Estimates for ideal, clean interfaces

ML-r²SCAN+rVV10 run on P6_3/mmc dihafnium sulfide (0001) deposited on P6_3/mmc copper(II) sulfide (0001) finished: work per unit area to separate the interface into two free surfaces = 4.6 J/m2
ML-r²SCAN+rVV10 run on Pnma Ni2Si(100) on R-3 Pd20Te7(11-20) finished: work per unit area to separate the interface into two free surfaces = 3 J/m2
ML-r²SCAN+rVV10 run on Fm-3m nickel (111) deposited on P6/mmm iron monostannide (0001) finished: work per unit area to separate the interface into two free surfaces = 4 J/m2
ML-r²SCAN+rVV10 run on silver (001) coating on rock salt-type potassium bromide (110) (remark: this method failed a lab check: a work of adhesion's change between two substrates) finished: reversible work per unit area to separate the interface into two free surfaces = 0.4 J/m2
ML-r²SCAN+rVV10 run on Pm-3m Pd3Sn (111) deposited on F-43m zinc sulfide (110) (remark: this method failed a lab check: work of separation) finished: work per unit area to separate the interface into two free surfaces = 0.9 J/m2
ML-r²SCAN+rVV10 run on P6_3/mmc potassium bismuthide (0001) deposited on I-42m Cu2ZnSiTe4 (103) finished: work per unit area to separate the interface into two free surfaces = 0.8 J/m2
ML-r²SCAN+rVV10 run on Cmcm NbB(001) on P63/mmc Lu(10-10) finished: work per unit area to separate the interface into two free surfaces = 3.7 J/m2
ML-r²SCAN+rVV10 run on P6_222 tantalum digermanide (0001) deposited on P6_3/mmc copper(II) sulfide (0001) finished: work per unit area to separate the interface into two free surfaces = 1.8 J/m2
ML-r²SCAN+rVV10 run on P63/mcm Y5Si3(10-10) on P213 CoSi(100) finished: work per unit area to separate the interface into two free surfaces = 3 J/m2
ML-r²SCAN+rVV10 run on Pnma strontium hafnate (010) deposited on C2/m aluminum niobate (001) finished: work per unit area to separate the interface into two free surfaces = 1.5 J/m2
ML-r²SCAN+rVV10 run on Pm-3m NbO(100) on P63/mmc Ho(0001) finished: work per unit area to separate the interface into two free surfaces = 3.1 J/m2
ML-r²SCAN+rVV10 run on indium (101) coating on Mo-terminated A15-type trimolybdenum silicide (001) (remark: this method has passed no lab check, and failed one on pairs that react) finished: reversible work per unit area to separate the interface into two free surfaces = 2.5 J/m2
ML-r²SCAN+rVV10 run on Im-3m niobium (110) deposited on Fm-3m nickel disilicide (111) finished: work per unit area to separate the interface into two free surfaces = 3.7 J/m2
ML-r²SCAN+rVV10 run on TiAl(101) on Pt-ended PtCoO2(0001) (delafossite structure) (remark: this method has passed no lab check, and failed one on pairs that react) finished: reversible work per unit area to separate the interface into two free surfaces = 6.5 J/m2
ML-r²SCAN+rVV10 run on Pnma Pt3Ge2 (100) deposited on R-3m RbLuO2 (10-14) (remark: this method failed a lab check: work of separation) finished: work per unit area to separate the interface into two free surfaces = 1.4 J/m2
ML-r²SCAN+rVV10 run on Pm-3m Cu3Au (111) deposited on R-3m SmSI (0001) (remark: this method failed a lab check: work of separation) finished: work per unit area to separate the interface into two free surfaces = 0.5 J/m2